Surrogate-model predictions

{"formula": "2H-WSe2", "case": "pair made of a substitutional strontium impurity at the tungsten site and a sodium interstitial defect (Sr(W)–Na(i))", "xc": "estimated HSE06", "pairing energy (positive means attraction) for neutral defects [eV]": 1.63}
{"formula": "β-Si3N4", "case": "pair made of a substitutional lutetium impurity at the silicon site and a silicon-site vacancy (LuSi–VSi)", "xc": "estimated HSE06", "pairing energy (positive means attraction) for (Lu(Si)-V(Si))^+1 from Lu(Si)^+1 + V(Si)^0 [eV]": 2.98}
{"formula": "ZB GaAs", "case": "pair made of a substitutional beryllium impurity at the gallium site and a substitutional iron impurity at the gallium site (BeGa–FeGa)", "xc": "surrogate HSE06", "pairing energy (positive means attraction) for Fermi energy at the valence band edge [eV]": 0.13}
{"formula": "Ge-I", "case": "pair made of a substitutional tellurium impurity and an iron interstitial defect (Te(Ge)–Fe(i))", "xc": "ML-HSE06", "pairing energy (positive means attraction) for Fermi energy at the valence band edge [eV]": -0.41}